According to ML-r2SCAN with HSE06 band edges, N on Bi's site in BiSbO3 [Pna21] (remark: further charges may be stable) has an ε(0/1-) − E_v of 1.67 eV.

At the ML-DD-RSH-CAM level, a Sr-on-Sn antisite defect (SrSn) in SrSnSb₂ [I4̄2d] (remark: further charges may be stable) shows an ε(0/1-) − E_v of 0.14 eV.

According to ML-r2SCAN with HSE06 band edges, an Al-on-Zr substitution (AlZr) in Cu₂MgZrS₄ [I4̄] (remark: further charges may be stable) has an ε(0/1-) − E_v of 0.42 eV.

At the ML-r2SCAN with HSE06 band edges level, N on O's site in MgSn2O5 [Cmcm] (remark: further charges may be stable) shows an ε(0/1-) − E_v of 2.05 eV.

According to ML-r2SCAN with HSE06 band edges, a Ge-on-P substitution (GeP) in Ga₈N₇P [F4̄3m] (remark: further charges may be stable) has an ε(0/1-) − E_v of 0.66 eV.

According to ML-DD-RSH-CAM, a Sb-on-Te substitution (SbTe) in Cu₂CdGeTeSe₃ [Cm] (remark: further charges may be stable) has an ε(0/1-) − E_v of 0.60 eV.

According to ML-hybrid DFT (HSE06), a B-on-Si substitution (BSi) in silicon pyrophosphate (SiP₂O₇) [P6₃/m] (remark: further charges may be stable) has an ε(0/1-) − E_v of 1.62 eV.

According to ML-r2SCAN with HSE06 band edges, a Ba-on-Ra substitution (BaRa) in Ra₄Hf₃SnO₁₂ [P1̄] (remark: further charges may be stable) has an ε(0/1-) − E_v of 5.04 eV.

At the ML-DD-RSH-CAM level, Pt on Te's site in Cu2InAlTe4 [I-4] (remark: further charges may be stable) shows an ε(0/1-) − E_v of 0.83 eV.

According to ML-r2SCAN+rVV10 with HSE06 band edges, a Ni-on-Cu substitution (Ni(Cu)) in copper vanadium telluride (Cu₃VTe₄) [P4̄3m] (remark: further charges may be stable) has an ε(0/1-) − E_v of 0.64 eV.

At the ML-hybrid DFT (HSE06) level, a K-on-Ba substitution (KBa) in Ba₃BAs₃ [P6₃/mmc] (remark: further charges may be stable) shows an ε(0/1-) − E_v of 0.07 eV.

At the ML-r2SCAN+rVV10 with HSE06 band edges level, a missing K atom (VK) in FrK₂Ag₃P₂ [R3̄m] (remark: further charges may be stable) shows an ε(0/1-) − E_v of 0.07 eV.

According to ML-r2SCAN with HSE06 band edges, a P-on-O substitution (PO) in alpha-pentalithium aluminate (remark: further charges may be stable) has an ε(0/1-) − E_v of 3.98 eV.

At the ML-r2SCAN with HSE06 band edges level, a S-on-As substitution (SAs) in Rb₃Si₁₁Sn₉As₁₃ [Pnma] (remark: further charges may be stable) shows an ε(0/1-) − E_v of 1.06 eV.

According to ML-r2SCAN with HSE06 band edges, Tm vacancy in La2Tm6Al2O15 [P2221] (remark: further charges may be stable; 4f levels left out) has an ε(0/1-) − E_v of 1.13 eV.

At the ML-hybrid DFT (HSE06) level, a C-on-N substitution (C(N)) in Ca₆VW₂N₉ [C2/c] (remark: further charges may be stable) shows an ε(0/1-) − E_v of 0.73 eV.

According to ML-hybrid DFT (HSE06), a missing Ca atom (VCa) in CaBaGe [Pnma] (remark: further charges may be stable) has an ε(0/1-) − E_v of 0.01 eV.

According to ML-hybrid DFT (HSE06), a Mg-on-Sc substitution (MgSc) in RbBeScS₃ [Cmcm] (remark: further charges may be stable) has an ε(0/1-) − E_v of 0.34 eV.

According to ML-hybrid DFT (HSE06), Cu on Al's site in AlSb [F-43m] (remark: further charges may be stable) has an ε(0/1-) − E_v of 0.24 eV.

At the ML-hybrid DFT (HSE06) level, Li on Sr's site in RbSrVSe4 [P21/m] (remark: further charges may be stable) shows an ε(0/1-) − E_v of 0.39 eV.

According to ML-DD-RSH-CAM, a Cl-on-O substitution (ClO) in palladium(II) nitrate (Pd(NO₃)₂) [P2₁/c] (remark: further charges may be stable) has an ε(0/1-) − E_v of 3.69 eV.

At the ML-DFT (r2SCAN) level, Zn on In's site in In2O3 [Ia-3] (remark: further charges may be stable) shows an ε(0/1-) − E_v of 1.13 eV.

At the ML-r2SCAN with HSE06 band edges level, a Be-on-B substitution (BeB) in Ba₃(BO₃)P [P6₃/mmc] (remark: further charges may be stable) shows an ε(0/1-) − E_v of 0.08 eV.

At the ML-r2SCAN with HSE06 band edges level, Mg on La's site in LaOF [P4/nmm] (remark: further charges may be stable) shows an ε(0/1-) − E_v of 1.26 eV.